# Surrogate-model predictions for real and hypothetical materials (not calculations)

## Os₂IrB₆ [Pmmn]
ML-r2SCAN results
predicted band gap: 0.00 eV

## CaBi₃O(PO₄)₃ [P2₁/m]
ML-r2SCAN+U results
predicted band gap: 3.81 eV

## Rb₄TlI₅ [Immm]
ML-r2SCAN+rVV10 results
predicted band gap: 3.73 eV

## Ge₂PdO₆ [Pmma]
ML-r2SCAN results
predicted band gap: 0.96 eV

## Ho₄Ti₃Te₅Se₃ [P6₃/mmc]
ML-r2SCAN results
remark: 4f levels left out
predicted band gap: 0.00 eV

## CuPSSe [R3m]
ML-r2SCAN+rVV10 results
predicted band gap: 0.64 eV

## Fr₃AgHg₂Cl₈ [C2/c]
ML-r2SCAN+rVV10 results
predicted band gap: 1.99 eV

## AlVO₃ [R3c]
ML-r2SCAN results
predicted band gap: 0.44 eV

## K₄(O₂)₃ [Cc]
ML-r2SCAN results
predicted band gap: 0.35 eV

## K₂AuClO₆ [Fm3̄m]
ML-r2SCAN results
predicted band gap: 1.14 eV

## Zr₅Mn₄ [P3̄m1]
ML-r2SCAN results
predicted band gap: 0.00 eV

## NaLa₂Ta₄AgO₁₄ [Cc]
ML-r2SCAN+U+rVV10 results
predicted band gap: 2.79 eV

## BaMgSc5Ru4Au [I4122]
ML-r2SCAN results
predicted band gap: 0.00 eV

## Ag5S2F2 [C2/m]
ML-r2SCAN+rVV10 results
predicted band gap: 0.00 eV

## Th₄PC₂S [P1]
ML-r2SCAN results
predicted band gap: 0.00 eV

## BaCa3Zn8O16 [Pmn21]
ML-r2SCAN+U results
predicted band gap: 1.73 eV

## V₂InFe₇CuIr [Fm3̄m]
ML-r2SCAN results
predicted band gap: 0.00 eV

## RhSrF5 [Cc]
ML-r2SCAN results
predicted band gap: 1.52 eV

## CuCd₂₄Zn₇O₃₂ [Cm]
ML-r2SCAN results
predicted band gap: 0.00 eV

## LaCuAg₂P₂Pd₈ [C2/m]
ML-r2SCAN results
predicted band gap: 0.00 eV

## La₉MgIn₂FeCu₂ [C2]
ML-r2SCAN results
predicted band gap: 0.00 eV

## Ba₂Sc₃Te₃Se₃ [Cm]
ML-r2SCAN+rVV10 results
predicted band gap: 0.00 eV

## LiCrCl₄ [Imma]
ML-r2SCAN+U results
predicted band gap: 2.38 eV

## CaH₂ [Fm3̄m]
ML-r2SCAN results
predicted band gap: 2.47 eV